Machine-learning estimates, not calculations

We ran ML-predicted r2SCAN+rVV10 on Au (111) deposited on orthorhombic perovskite-type CaTiO₃ (001) (remark: this method failed a lab check: a work of adhesion's change between two substrates) and found that its work of separation is 0.71 J/m².
We ran ML-predicted r2SCAN+rVV10 on cubic CuCl (110) with a monoclinic Ni₃Sn₄ (001) overlayer (remark: this method failed a lab check: work of separation) and found that its work of separation is 0.97 J/m².
When trigonal Ge₂Sb₂Te₅ (0001) with a rutile-type RuO₂ (110) overlayer is calculated with ML-predicted r2SCAN+rVV10 (remark: this method failed a lab check: work of separation), the work of separation is 0.54 J/m².
We ran ML-predicted r2SCAN+rVV10 on columbite-type MgNb₂O₆ (010) with a cubic V₃Sb (110) overlayer (remark: this method failed a lab check: work of separation) and found that its work of separation is 2.95 J/m².
When cubic CoAl (110) with a Cu3Au-type VIr₃ (110) overlayer is calculated with ML-predicted r2SCAN+rVV10, the work of separation is 5.11 J/m².
When tetragonal HfSiS (001) with a ζ-Fe2N-type W₂C (111) overlayer is calculated with ML-predicted r2SCAN+rVV10, the work of separation is 2.02 J/m².
We ran ML-predicted r2SCAN+rVV10 on cubic Na₂S (111) with a rhombohedral RbLuS₂ (0001) overlayer and found that its work of separation is 0.54 J/m².
We ran ML-predicted r2SCAN+rVV10 on Sr (111) deposited on rock salt-type NaCl (001) (remark: this method failed a lab check: a work of adhesion's change between two substrates) and found that its work of separation is 0.29 J/m².